Estimates, from a fitted model

Columns: ML-estimated highest phonon frequency [cm⁻¹]; ML-estimated average volume per atom [Å³/atom]; ML-estimated nanoindentation hardness [GPa]; ML-estimated Young modulus [GPa]
PN2 1282, 9.39, 19, 307
cobalt(III) bromide 276, 26.4, 1.3, 23.3
potassium vanadium telluride (K$_3$VTe$_4$) (Pnma, #62) 306, 37.4, 0.8, 13.8
SrDyO3 637, 15.15, 6.2, 146
CrClBr 350, 24.7, 1.4, 26.5
Ca$_2$LiIO$_6$ 739, 11.81, 4.4, 133
AgCrSb$_2$S$_6$ 383, 21.5, 1.6, 47.3
cesium chromium rhodium oxide (Cs$_4$CrRh$_2$O$_8$) 879, 20.9, 3.2, 39.0
yttrium sesquiselenide 224, 27.8, 2.8, 66
K2NaSc0.98Ag0.02F6 533, 15.21, 2.2, 61
CoS$_2$H$_2$ 2505, 13.97, 2.5, 42.0
zinc nickel selenide (ZnNiSe$_2$) 250, 19.41, 1.7, 61
ZnSb$_2$Ge 237, 28.1, 4.0, 72
rubidium hexabromoplatinate (Fm$\bar{3}$m, #225) 238, 31.5, 0.8, 17.9
Bi$_2$ZrSr$_7$N$_2$O$_9$ 765, 17.33, 4.9, 100
AlN$_5$O$_{14}$ 1799, 12.94, 1.6, 25.8
Li5Ca2O12 961, 10.29, 3.5, 93
K0.08Rb1.92EuF6 478, 17.97, 1.8, 30.2
potassium platinum nitride (K$_2$PtN$_2$) 1042, 20.3, 2.6, 51
La2MnNiPd0.094Pb0.006O6 657, 11.66, 9, 164
Ca$_4$LuO$_{10}$Al$_3$ 858, 12.92, 8, 156
Sr$_2$Fe$_{0.07}$Ni$_{0.93}$TeO$_6$ 756, 12.32, 7.4, 132
chromium gallium oxide (Cr$_{0.3}$Ga$_{1.7}$O$_3$) 775, 10.61, 11, 219
Ag$_3$SbS$_4$ 359, 23.6, 1.2, 31.9
barium cobalt germanide (Ba$_2$CoGe$_2$) (P$\bar{3}$m1, #164) 270, 27.6, 3.4, 51
VKCs$_2$C$_6$N$_6$ 2070, 21.4, 2.1, 20.1
osmium antimonide (Os$_3$Sb) 216, 15.56, 7.4, 276
Ca-Ag compound CaAg$_6$ 197, 19.47, 1.7, 73